Within an ML model of a dielectric-dependent hybrid+SOC, the PbSnO3/BaZrO3 heterojunction, (001) orientation, at the in-plane lattice constant of Ba0.5Ca0.5ZrO3 (remark: this method failed a lab check) is found to have a conduction-band offset (BaZrO3 minus PbSnO3) of 1.5 eV.
Within an ML model of a dielectric-dependent hybrid+SOC, the Sr0.5Ca0.5TiO3/Sr0.5Pb0.5TiO3 heterojunction, (001) orientation, at the in-plane lattice constant of KSbO3 (remark: this method failed a lab check) is found to have a conduction-band offset (Sr0.5Pb0.5TiO3 minus Sr0.5Ca0.5TiO3) of -0.1 eV.
Within an ML model of a dielectric-dependent hybrid+SOC, the β-Al1.25Ga0.75O3/β-Al1.25In0.5Ga0.25O3 heterojunction, (001) orientation, at the in-plane lattice constant of β-Al0.75Ga1.25O3 (remark: this method failed a lab check) is found to have a conduction-band offset (β-Al1.25In0.5Ga0.25O3 minus β-Al1.25Ga0.75O3) of -0.8 eV.
the Y0.5Bi0.5Al0.5Lu0.5O3/Ba0.5Sr0.5TiO3 heterojunction, (001) orientation, at the in-plane lattice constant of SrSnO3 was studied in an ML model of a dielectric-dependent hybrid+SOC (remark: this method failed a lab check), where its conduction-band offset (Ba0.5Sr0.5TiO3 minus Y0.5Bi0.5Al0.5Lu0.5O3) equals -1.5 eV.
the YGaO3/K0.5Na0.5TaO3 heterojunction, (001) orientation, at the in-plane lattice constant of SrTiO3 was studied in an ML model of a dielectric-dependent hybrid+SOC (remark: this method failed a lab check), where its conduction-band offset (K0.5Na0.5TaO3 minus YGaO3) equals -2.0 eV.
Within an ML model of a dielectric-dependent hybrid+SOC, the SrZr0.25Ti0.75O3/KTa0.5Sb0.5O3 heterojunction, (001) orientation, at the in-plane lattice constant of PrScO3 (remark: this method failed a lab check) is found to have a conduction-band offset (KTa0.5Sb0.5O3 minus SrZr0.25Ti0.75O3) of 0.6 eV.
Within an ML model of a dielectric-dependent hybrid+SOC, β-Al0.25Ga1.75O3/β-Al1.25In0.25Ga0.5O3 on β-Al0.75Ga1.25O3(001) (remark: this method failed a lab check) is found to have a conduction-band offset (β-Al1.25In0.25Ga0.5O3 minus β-Al0.25Ga1.75O3) of 0.4 eV.
Within an ML model of a dielectric-dependent hybrid+SOC, the β-Al0.75In0.5Ga0.75O3/β-AlGaO3 heterojunction, (001) orientation, at the in-plane lattice constant of β-In0.25Ga1.75O3 (remark: this method failed a lab check) is found to have a conduction-band offset (β-AlGaO3 minus β-Al0.75In0.5Ga0.75O3) of 0.7 eV.